Rough figures, taken from calculations and perturbed at random.

As for Ti on Zr's site next to interstitial F in monoclinic ZrO2 (P21/c) (remark: Ti_Zr–F_i can rearrange into a lower defect; F_i can rearrange into a lower defect), the pair binding energy (positive = bound) for Fermi energy at the conduction band edge with approximate HSE06 comes out at about -0.28 eV.
For the pair binding energy (positive = bound) for Fermi level at the host's own trapped hole's level for Vac_O–Sc_Hf in hafnium oxide (HfO2) (Pca21) (remark: the host may rearrange around Sc_Hf(+1)), the approximate HSE06 value is 0.1 eV.
For the pair binding energy (positive = bound) for Fermi energy at mid-gap of Zn on Ga's site next to interstitial H in zinc-blende GaP (F-43m), approximate HSE06 yields 1.0 eV.
Density functional theory with approximate r2SCAN puts the pair binding energy (positive = bound) for (O_As-H_i)^{••} formed from O_As^{•} + H_i^{•} for H_i–O_As in zinc-blende gallium arsenide at about 0.7 eV.
In this work, the pair binding energy (positive = bound) for (Ga_Al-Vac_Al)^{×} formed from Ga_Al^{×} + Vac_Al^{×} for Vac_Al–Ga_Al in wurtzite aluminum nitride (remark: Ga_Al–v_Al can rearrange into a lower defect; v_Al can rearrange into a lower defect) at the approximate PBE0 level is about 0.20 eV.
